Approximate values: calculated results with some random noise added.

In approximate r2SCAN+rVV10 with HSE06 band edges, the conduction offset (film less substrate) associated with Pnma CaTiO3(010) on I41/a SrZnF4(001) is about -2.7 eV.
Based on approximate HSE06, the migration barrier (along [0 0 1]) for Ta_i diffusion in corundum aluminium oxide (R-3c, +5 charge state) (remark: 1 of the search's elastic bands or relaxations gave no result, which could hide a lower path; In r2SCAN a form with the displaced host atom further from the guest, or the host further rearranged, lies up to 0.3 eV below the lowest compact form) is estimated at about 5.00 eV.
For the transition level below conduction band (-1/-2) for B on N's site next to a vacancy of N in h-BN (P63/mmc) (remark: B_N–v_N(-1) has rearranged away from the named sites; B_N–v_N(-2) has rearranged away from the named sites), the approximate HSE06 value is 0.8 eV.
The approximate r2SCAN data give the upper bound on the migration barrier (in all three dimensions) for In migration by the interstitial mechanism in GeO2 (P42/mnm, rutile, charge +3) (remark: In r2SCAN a form with the displaced host atom further from the guest, or the host further rearranged, lies up to 0.5 eV below the lowest compact form) as 0.83 eV.
Approximate r2SCAN+rVV10 with HSE06 band edges predicts the conduction offset (film less substrate) for the Cc BiScO3 (010)/Pnma CaZrO3 (001) heterojunction to be about -2.04 eV.
For reference, the approximate r2SCAN+rVV10 work of separation for Pnma PtSi (011) grown on Fdd2 PtF4 (110) (remark: this method failed a lab check: work of separation) is about 3.31 J/m².
For Hf on Zr's site next to Mg on Zr's site in monoclinic ZrO2 (P21/c), approximate HSE06 gives the metastable transition level below conduction band (-1/-2) as about 4.16 eV.
Density functional theory with approximate dielectric-dependent hybrid+SOC puts the hole barrier from the first layer into the second for the interface of YAlO3 with Sr0.5Ca0.5Ti0.25Ge0.75O3 (substrate: YAlO3(001)) at about -0.1 eV.
With the approximate HSE06 functional, the transition level above valence band (-1/-3) for N incorporated on the O sublattice next to C incorporated on the O sublattice in HZO (Pc, ordered mixed crystal) (remark: a level of C_O–N_O may be missing) works out to 4.2 eV.
